ML-HSE06 predicts that a H interstitial defect (H_i) in Ba2PuO5 (C2/c, no. 15) (remark: further charges may be stable) has a transition level above valence band (+1/0) of 1.75 eV.
ML-r2SCAN predicts that the In4Al2O9 (010) surface (Cmcm, no. 63) has an ionization potential of 6.74 eV.
ML-HSE06 gives Mg2Mn3O8 (R3m, no. 160) an estimated band gap of 3.20 eV.
ML-r2SCAN gives Tm2Ti3Ni2Au (Pnma) a shear modulus of 41.9 GPa.
ML-r2SCAN+rVV10 with HSE06 band edges gives F-43m GaP(100) on R-3m NaInSe2(01-12) a valence offset (film less substrate) of 0.75 eV.
ML-HSE06 gives La5CeIr3O16 (P-1, no. 2) an estimated band gap of 0.95 eV.
ML-HSE06 gives cesium sodium gadolinium chloride double perovskite an estimated band gap of 6.33 eV.
ML-r2SCAN with HSE06 band edges predicts that substitutional N on the O site (N_O) in V2O5 (divanadium pentoxide) (Cc, no. 9) (at the chemical potential limit most favorable to the defect) (remark: further charges may be stable) has a formation energy with Fermi level in mid gap of 3.64 eV.
ML-r2SCAN predicts that NiPt3B4 (P21/m) has a mean linear thermal expansion at 300 K of 8.3 ppm/K.
ML-HSE06 + spin-orbit coupling predicts that the InAlP (In fraction 0.8125)/germanium interface on a (001) InAs0.6875Sb0.3125 substrate (remark: this method failed a lab check) has an electron barrier from the first layer into the second of -0.58 eV.
ML-r2SCAN predicts that Au2SiS3 (Cmc21, no. 36) (remark: without LO-TO splitting) has a highest zone-center phonon of 565 cm-1.
ML-HSE06 + spin-orbit coupling predicts that the germanium/SiGe (Ge fraction 0.15625) interface on a (001) GaAs substrate (remark: this method failed a lab check) has an electron barrier from the first layer into the second of -0.59 eV.
ML-r2SCAN+rVV10 gives Fm-3m CaSe(100) on Fm-3m YP(100), fit 2 (remark: this method failed a lab check) a work of separation of 0.72 J/m².
ML-r2SCAN predicts that a film of crystalline Ir3Ni on hafnium oxide (remark: a learned potential made the glass) has a unrelaxed work of separation of 1.44 J/m².
ML-HSE06 gives RbMgScF6 (Pmmn, no. 59) an estimated band gap of 9.08 eV.
an ML model of the study of a defect (r2SCAN+rVV10, against HSE06's band edges) gives substitutional As (AsN) in N (elemental nitrogen) (R-3m, no. 166) (remark: further charges may be stable) a defect's formation energy in mid-gap, under the growth that favours it of 2.53 eV.
ML-r2SCAN gives Sr3Au2Zn3 (Cmcm) an estimated band gap of 0.00 eV.
ML-HSE06 predicts that the FeYbF6 (11-20) surface (R-3, no. 148) (from the bulk band edges) has an ionization potential of 10.77 eV.
ML-HSE06 predicts that La3Fe5O12 (I-43m) has an electronic permittivity of 4.50.
ML-r2SCAN predicts that ordered Ba0.5Sr0.5RhIn (P-3m1, no. 164) has a bulk modulus of 51.5 GPa.
ML-r2SCAN with HSE06's shift gives amorphous Sb26Ag18Se56 (remark: a learned potential made the glass; this method failed a lab check) an estimated Tauc gap of 1.14 eV.
an ML model of a learned potential gives Si0.59La0.25Ta0.16O1.103N0.568 glass a density of 4.75 g/cm³.
ML-r2SCAN predicts that the neutral O vacancy (VO) in Al2PuAmO6 (Cm, no. 8) (O-rich regime) has a formation energy of 6.08 eV.
ML-DD-RSH-CAM gives N on Se's site in CuMg2AlSe4 (I-42m) (remark: further charges may be stable) a transition level above valence band (0/-1) of 1.79 eV.
ML-r2SCAN gives the (110) surface of NaLuO2 (P213) an ionization potential of 4.10 eV.
ML-r2SCAN predicts that 71.8SiO2-19.2Ta2O5-9La2O3 glass (mol%) (remark: a learned potential made the glass) has a formation energy of -3.05 eV/atom.
ML-r2SCAN+rVV10 gives 27.2La2O3-52.9SiO2-12.5Al2O3-7.4P2O5 glass (mol%) (remark: a learned potential made the glass) a Young's modulus of 75 GPa.
ML-r2SCAN gives Mg3Ag2Hg (P-1) a mean linear thermal expansion at 300 K of 21.4 ppm/K.
ML-r2SCAN+rVV10 with HSE06 band edges predicts that monolayer SnS2 on Cd(0001) (remark: this method failed a lab check) has an electron barrier of 0.12 eV.
ML-r2SCAN+rVV10 with HSE06 band edges gives Ta3S2(010) on tin monoxide (001) (remark: this method failed a lab check) an electron barrier of 0.13 eV.
ML-r2SCAN predicts that a film of crystalline TaAlN2 on alumina (remark: a learned potential made the glass) has a unrelaxed work of separation of 2.26 J/m².
ML-r2SCAN gives Y3Mg2Ir2PtZn (Amm2, no. 38) a formation energy of -0.83 eV/atom.